Estimates, from a fitted model

# ML-estimated E_g [eV]; ML-estimated highest phonon frequency [cm^-1]; ML-estimated thermal conductivity k [W/(m K)]
BaYGe₄N₇ (P6₃mc): 3.53 910 4.6
Na₂MgSnTe₄: 1.21 250 0.68
La₂ZnS₄: 2.74 350 1.4
RbTbB₃P₃S₁₄: 3.20 860 1.3
Li0.9Cs0.1NiPO4: 4.97 1200 4.0
CsSnAs: 0.63 210 1.0
Rb₀.₃Li₀.₇PbI₃: 2.08 200 0.27
CsSrPSe4: 2.79 440 0.75
Eu₀.₆Ca₀.₄O: 1.64 330 2.8
Hg0.92Fe0.08S: 1.48 320 0.76
K(GeTe2)2: 1.01 250 0.8
Na2Ag3Sc3S7: 2.05 340 1.2
KIn₀.₈₃La₀.₁₇SnSe₄: 1.94 260 0.69
Al₄.₅H₁₆RuC₁.₅N₄Cl₆O₄: 3.42 2900 1.8
Zn2GeSe4: 2.11 270 2.7
Bi₁.₈Pb₀.₂Se₃: 0.44 170 0.9
SrHf₀.₅₇Ti₀.₄₃O₃: 3.56 810 4.4
PdOS: 1.34 740 13
La5YHo3GaS15: 2.14 360 1.0
K₃NaPb₃Se₈: 1.38 220 0.56
La2Al2Mo2Br2O11: 3.26 980 2.5
KF0.92H0.08: 9.90 350 3.4
ScMnTaO₆: 2.31 840 5.0
Zn₂MoSO₇ (P2₁): 4.38 1100 1.8